Task: estimate the ML-r2SCAN with HSE06 band edges result for N replacing O in Lu6WO12 (R-3, No. 148) (remark: further charges may be stable).
Answer: donor level (+/0) above Ev 1.4 eV

Task: estimate the ML-r2SCAN+rVV10 result for amorphous germanium niobium oxide (Ge0.58Nb0.42O2.21) (remark: a learned potential made the glass).
Answer: mass density 3.8 g/cc

Q: What does ML-DFT-r2SCAN give for amorphous SiO2/HfO2 with an oxide layer of 50% Ra and 50% Th (remark: a learned potential made the glass; this method failed a lab check; the HfO2 is largely crystalline)?
A: The Vth shift is -0.79 V.

Task: estimate the ML-r2SCAN with HSE06 band edges result for Se on In's site in InSbSeS2 (P3m1) (in the growth that favours it most) (remark: further charges may be stable).
Answer: ΔHf (EF = E_VBM + Eg/2) 1.2 eV

Q: What does ML-DFT-r2SCAN give for NaPt3AgB (P6/mmm, No. 191)?
A: The Drude plasma energy ħΩ_p is 5.0 eV.

Task: estimate the ML-r2SCAN, quasi-harmonic to first order result for Mg16Al12Sn (Cm, No. 8).
Answer: r2SCAN-calculated average linear thermal expansivity at T = 300 K 18 ppm/°C

Q: What does an ML model of a dielectric-dependent hybrid with spin–orbit coupling give for Sr0.5Ca0.5HfO3/LaAl0.5Y0.5O3 on SrTiO3(001) (remark: this method failed a lab check)?
A: The Ev(first layer) - Ev(second layer) is -0.4 eV.

Task: estimate the ML-r2SCAN+rVV10 with HSE06 band edges result for P42/mnm SnO2(100) on Cm ScAl3N4(010) [wurtzite (11-20)], fit 2.
Answer: Ev(film) - Ev(substrate) -1.0 eV

Q: What does ML-DFT-HSE06 give for Sr6MgPb2S9 (Pmc21)?
A: The estimated E_gap is 2.4 eV.

Q: What does ML-DFT-r2SCAN give for Co4GaS8 (F-43m, No. 216)?
A: The Drude plasma energy ħΩ_p is 1.5 eV.

Q: What does ML-DFT-HSE06 give for a (2 0 -1) slab of Ba2Ag(AsO4)2 (C2/m, No. 12) (from the bulk band edges)?
A: The ionization potential (IP) is 5.8 eV.

Task: estimate the ML-DFT-r2SCAN result for the dilute limit of S doping in tin (Sn) (I4/mmm, No. 139).
Answer: enthalpy of solution from the pure element 0.1 eV